Estimates for ideal, clean interfaces

At the surrogate r2SCAN+rVV10 level, P63/mmc WB2(0001) on P6/mmm LaCu2(10-11) shows an ideal work of separation (W_sep) of 3.2 J/m2. At the surrogate r2SCAN+rVV10 level, Pm-3m HoRh(100) on I4/mcm W5Si3(100) shows an ideal work of separation (W_sep) of 3.9 J/m2. According to surrogate r2SCAN+rVV10, Pm-3m ThRh3(100) on C2/m TiO(20-1) has an ideal work of separation (W_sep) of 4.7 J/m2. At the surrogate r2SCAN+rVV10 level, Bi2Te3(0001) covered by Ca4P2O(001) shows an ideal work of separation (W_sep) of 0.5 J/m2. According to surrogate r2SCAN+rVV10, ZrRh3(100) covered by PtIn2(111) has an ideal work of separation (W_sep) of 2.8 J/m2. At the surrogate r2SCAN+rVV10 level, Lu2Ti2O7(110) covered by Li(100) (remark: this method failed a lab check: work of separation) shows an ideal work of separation (W_sep) of 1.4 J/m2. At the surrogate r2SCAN+rVV10 level, KErTe2(0001) covered by TaB(010) (remark: this method failed a lab check: work of separation) shows an ideal work of separation (W_sep) of 0.5 J/m2. According to surrogate r2SCAN+rVV10, TiTe2(0001) covered by Nb3S4(11-20) has an ideal work of separation (W_sep) of 0.3 J/m2. According to surrogate r2SCAN+rVV10, AlSb(111)B covered by hexagonal MoS2(0001) has an ideal work of separation (W_sep) of 0.3 J/m2. According to surrogate r2SCAN+rVV10, TaN(10-10) (P-62m) covered by NbAs(001) has an ideal work of separation (W_sep) of 4.2 J/m2. According to surrogate r2SCAN+rVV10, Ru(0001) covered by ScNi2(110) has an ideal work of separation (W_sep) of 4.6 J/m2. According to surrogate r2SCAN+rVV10, Bi2GeO5(100) covered by TiSb2(101) (remark: this method failed a lab check: work of separation) has an ideal work of separation (W_sep) of 1.5 J/m2.